Surrogate-model predictions

According to ML-estimated r2SCAN+rVV10, Pm-3m BaMoO3(111) on Cmcm ZrSi(001) has a work of separation of 2.9 J m⁻². According to ML-estimated r2SCAN+rVV10, a hexagonal Ru7B3(10-10)/tetragonal tellurium dioxide (110) junction (remark: this method failed a lab check: work of separation) has a work of separation of 1.92 J m⁻². At the ML-estimated r2SCAN+rVV10 level, a tetragonal Ba4As2O(110)/α-SrBr2(110) junction shows a work of separation of 0.65 J m⁻². At the ML-estimated r2SCAN+rVV10 level, a half-Heusler niobium iron antimonide (110)/cubic zinc telluride (110) junction shows a work of separation of 1.95 J m⁻². At the ML-estimated r2SCAN+rVV10 level, I4/m Ti5Se4(110) on Pm-3m HfRu(100) shows a work of separation of 2.7 J m⁻². At the ML-estimated r2SCAN+rVV10 level, P4/mcc TaTe4(100) on P42/mnm TiO2(110) (remark: this method failed a lab check: work of separation) shows a work of separation of 0.37 J m⁻². At the ML-estimated r2SCAN+rVV10 level, I4/m Zr5Te4(100) on Fm-3m LiBr(110) (remark: this method failed a lab check: work of separation) shows a work of separation of 0.6 J m⁻². At the ML-estimated r2SCAN+rVV10 level, Cmcm YGe(111) on Fdd2 Y3Ge5(001) shows a work of separation of 1.79 J m⁻². At the ML-estimated r2SCAN+rVV10 level, Pnma LaScO3(111) on P63/m LaBr3(10-10) shows a work of separation of 0.5 J m⁻². According to ML-estimated r2SCAN+rVV10, an orthorhombic silver thioarsenate (010)/rhombohedral Bi2Te2Se(0001) junction has a work of separation of 0.29 J m⁻². At the ML-estimated r2SCAN+rVV10 level, lead(111) in contact with rhodium silicide (001) (FeSi type) (remark: this method has passed no lab check, and failed one on pairs that react) shows a work of separation of 1.45 J m⁻². At the ML-estimated r2SCAN+rVV10 level, a tetragonal CuAu(101)/cubic HfW2(111) junction shows a work of separation of 4.02 J m⁻². According to ML-estimated r2SCAN+rVV10, a C49 zirconium disilicide (021)/tetragonal CuAu(001) junction has a work of separation of 3.18 J m⁻². At the ML-estimated r2SCAN+rVV10 level, a face-centered cubic gold(111)/trigonal tantalum hemicarbide (10-10) junction shows a work of separation of 4.47 J m⁻². According to ML-estimated r2SCAN+rVV10, Ni(111) on TiO2-ended BaTiO3(001) (cubic perovskite structure) (remark: this method failed a lab check: a work of adhesion's change between two substrates) has a work of separation of 1.8 J m⁻². According to ML-estimated r2SCAN+rVV10, a hexagonal tantalum disilicide (10-11)/titanium disilicide (021) (Cmcm) junction has a work of separation of 2.95 J m⁻².